Machine-learning estimates, not calculations

Within ML-r²SCAN+rVV10, orthorhombic Ni₂Ge(101) deposited on cubic Pd(100) is found to have a work of separation of 3.65 J m⁻². Within ML-r²SCAN+rVV10, cubic PrHg(111) deposited on cubic HfW₂(111) is found to have a work of separation of 3.68 J m⁻². Within ML-r²SCAN+rVV10, I-42d CuInSe2(110) on Fm-3m PbF2(110) is found to have a work of separation of 0.63 J m⁻². Within ML-r²SCAN+rVV10, tetragonal VNi₃(112) deposited on hexagonal HfB₂(101̄1) is found to have a work of separation of 4.84 J m⁻². Within ML-r²SCAN+rVV10, hexagonal MoS₂(0001) deposited on monoclinic TaON(100) is found to have a work of separation of 0.32 J m⁻². tetragonal NbAs(101) deposited on cubic Ni(111) was studied in ML-r²SCAN+rVV10, where its work of separation equals 3.48 J m⁻². Within ML-r²SCAN+rVV10, cubic Co₂MnSn(100) deposited on orthorhombic Cu₂SnTe₃(010) is found to have a work of separation of 2.3 J m⁻². Within ML-r²SCAN+rVV10, tetragonal CrO₂(101) deposited on cubic MgO(100) (remark: this method failed a lab check: work of separation) is found to have a work of separation of 1.06 J m⁻². cubic Co₂MnSn(100) deposited on tetragonal TiAl(001) was studied in ML-r²SCAN+rVV10, where its work of separation equals 5.53 J m⁻². Within ML-r²SCAN+rVV10, P4/nmm NdSF(001) on C2/m Sb2AsS2(20-1) is found to have a work of separation of 0.41 J m⁻². P63/mmc NiAs(10-10) on P6/mmm LaGa2(10-11) was studied in ML-r²SCAN+rVV10, where its work of separation equals 1.91 J m⁻². Within ML-r²SCAN+rVV10, orthorhombic Cd₂GeAs₄(001) deposited on cubic In₂O₃(100) is found to have a work of separation of 1.2 J m⁻². hexagonal CaAgAs(101̄0) deposited on rhombohedral LaCuO₂(011̄2) was studied in ML-r²SCAN+rVV10, where its work of separation equals 1.07 J m⁻². Within ML-r²SCAN+rVV10, cubic Au(110) deposited on tetragonal TaRu(111) is found to have a work of separation of 4.07 J m⁻². Within ML-r²SCAN+rVV10, Ni(001) on Ga2O3(11−20) (corundum structure) (remark: this method failed a lab check: a work of adhesion's change between two substrates) is found to have a work of separation of 2.05 J m⁻². orthorhombic Sr₂Ge(001) deposited on trigonal AlPO₄(0001) was studied in ML-r²SCAN+rVV10, where its work of separation equals 2.2 J m⁻². Within ML-r²SCAN+rVV10, cubic YMg(100) deposited on tetragonal CaMoO₄(001) (remark: this method failed a lab check: work of separation) is found to have a work of separation of 3.54 J m⁻². Within ML-r²SCAN+rVV10, AgMg(110) on a TaN(112̄0) (ε-TaN type) substrate (remark: this method has passed no lab check, and failed one on pairs that react) is found to have a work of separation of 1.65 J m⁻². Within ML-r²SCAN+rVV10, cubic TbTe(100) deposited on cubic LaNi₂(111) is found to have a work of separation of 1.4 J m⁻². cubic NdZn(110) deposited on orthorhombic Ba₂ZnSb₂(110) was studied in ML-r²SCAN+rVV10 (remark: this method failed a lab check: work of separation), where its work of separation equals 0.92 J m⁻². Within ML-r²SCAN+rVV10, I4/m Ti5Te4(110) on P43212 ZnP2(001) (remark: this method failed a lab check: work of separation) is found to have a work of separation of 0.61 J m⁻². P6/mmm AlB2(0001) on I4/mmm Sr4As2O(101) was studied in ML-r²SCAN+rVV10 (remark: this method failed a lab check: work of separation), where its work of separation equals 1.12 J m⁻². Within ML-r²SCAN+rVV10, CoAl(110) on a Ti-ended Mn5Si3-structured Ti₅Si₃(0001) substrate (remark: this method has passed no lab check, and failed one on pairs that react) is found to have a work of separation of 3.12 J m⁻². tetragonal IrO₂(100) deposited on cubic NiAl(110) was studied in ML-r²SCAN+rVV10, where its work of separation equals 3.41 J m⁻².